Estimates, from a fitted model

Columns: ML-estimated mean atomic volume [Å³]; ML-estimated thermal conductivity [W/(cm K)]; ML-estimated bulk modulus [GPa]
GdC$_6$N$_9$ (Cmcm, #63) | 14.2 0.053 41.5
KErW2O8 (Pbcn) | 13.2 0.0272 98
RbPrP$_4$O$_{12}$ | 13.9 0.0170 52
YMnSi3 | 16.1 0.082 110
MgAlSiH | 16.2 0.069 51
Pr$_{0.96}$Nd$_{0.04}$ | 35 0.088 29.6
TiV$_2$Pb$_2$HO$_9$ | 13.0 0.0111 58
Ca2HoNbO6 | 13.0 0.0223 145
LaKCrO | 25 0.0241 37.5
As$_3$H$_7$C$_2$Se | 14.1 0.0205 9.9
MgAgV$_3$O$_9$ | 13.5 0.0167 74
KMoPO$_6$ | 14.3 0.0237 43.1
Mg$_2$AlAgTe$_4$ | 31 0.0122 41.9
La$_5$C$_2$Mn$_9$ | 19.6 0.0252 67
Ge$_6$H$_{15}$P$_2$SN$_3$ | 13.3 0.0172 15.1
RbCoSb$_2$ | 30 0.052 31.0